Estimates for ideal, clean interfaces

Fm-3m ScSe(100) on Pm-3m HoHg(100) by ML-estimated r²SCAN+rVV10 -> work of separation 1.5 J/m²
Fd-3m HfMo2(110) on F-43m TaRuSb(110) by ML-estimated r²SCAN+rVV10 (remark: this method failed a lab check: work of separation) -> work of separation 3.9 J/m²
R3m NiS(10-11) on C2/m MgV2O6(001) by ML-estimated r²SCAN+rVV10 (remark: this method failed a lab check: work of separation) -> work of separation 0.6 J/m²
Fm-3m ZrC(100) on R-3m RbLaO2(0001) by ML-estimated r²SCAN+rVV10 (remark: this method failed a lab check: work of separation) -> work of separation 0.3 J/m²
Ti8C5(01-12) on Fe(110) by ML-estimated r²SCAN+rVV10 -> work of separation 3.8 J/m²
TbNiSb(110) on Si3Ge(112) [diamond structure (110)] by ML-estimated r²SCAN+rVV10 -> work of separation 2.1 J/m²
Imm2 Cu2SnTe3(010) on P63/mmc Co(0001) by ML-estimated r²SCAN+rVV10 -> work of separation 1.7 J/m²
CuAu(001) on KSnAs(10-10) by ML-estimated r²SCAN+rVV10 (remark: this method failed a lab check: work of separation) -> work of separation 1.6 J/m²